La5PtAg4 [P4/mmm], (107) surface by ML-r²SCAN → surface energy 0.83 J/m2
La₈YAlSiS₇ [#164] by ML-r²SCAN+rVV10 → formation energy -2.02 eV/atom
Ra₂ZrAmO₆ [#141] by ML-r²SCAN → hole mass 2.85 m_e
Sr2La2O5 [Cmcm] by ML-r²SCAN → electronic permittivity 3.89
Mn₂Fe₁₀Co₃Br₃₄ [#24] by ML-r²SCAN+U+rVV10 → estimated band gap 1.44 eV
CuAl₃₁Sb₃₂ [#215] by ML-r²SCAN+rVV10 → shear modulus 25.5 GPa
PdPb(101̄0) [#194] by ML-r²SCAN+rVV10 → work function 4.10 eV
Sm2RhSi3 [P63/mmc], (11-22) surface by ML-r²SCAN → surface energy 1.41 J/m2
V₃Co₇ [#12], paired V-on-Co and Co-on-V antisites, charge: 0 by ML-r²SCAN → energy to exchange two nearby atoms 0.21 eV
monolayer PdS2 on Cu(110) by ML-r²SCAN+rVV10 → unrelaxed work of separation 1.32 J/m²
CuSnO₃(011̄1) [#155] by an ML model of the study of adsorption in HSE06+D4 (starting from r²SCAN's structures) → adsorption energy of OH by HSE06+D4 0.87 eV
YbScZnNi₂Pd [#189] by ML-r²SCAN → resistivity at 300 K 20.8 μΩ cm
Sc₂NiIr [#123] by ML-r²SCAN → plasma frequency 5.33 eV
Ca2Ta5Ba8 [P2/c], (110) surface by ML-r²SCAN → work function 2.33 eV
ClAl₂ [#65], paired Al-on-Cl and Cl-on-Al antisites, charge: 0 by ML-r²SCAN → energy to exchange two nearby atoms 1.51 eV
AgNbO₄ [#14] by ML-HSE → estimated band gap 1.51 eV
Zr₃IrP [#63] by ML-r²SCAN → formation energy -1.12 eV/atom
Fm-3m MgS(100) on Fm-3m Cu(100), fit 2 by ML-r²SCAN+rVV10 (remark: this method failed a lab check) → work of separation 1.13 J/m²
Hf₄Cu₃Al₁₆ [#199] by ML-r²SCAN → shear modulus 58 GPa
Ti₂SiTe₂(0001) [#165] by ML-r²SCAN+D4 → surface energy 0.13 J/m2
NaPtO2 [P2/m] by ML-r²SCAN → mean lattice thermal conductivity with one isotope of each element at 300 K by the Boltzmann equation in r2SCAN 16.8 W/(m K)
GaVO₃ [#15] by ML-HSE → estimated band gap 2.89 eV
SrBe2ZnO4 [P63/mcm] by ML-HSE06 with spin-orbit coupling where it matters, averaged at 300 K, over all directions → mean hole mass in HSE06 1.63 mₑ
amorphous S90Mg10 oxynitride with 23% N by ML-HSE (remark: a learned potential made the glass) → estimated gap with tail states 4.30 eV